Ta₂NbAlB₈ (space group Pmc2₁, no. 26) by ML-r2SCAN meta-GGA => interband ε2 (5 eV) 10
ThPtTe (space group Imma, no. 74) by ML-r2SCAN+rVV10 => interband ε2 (5 eV) 11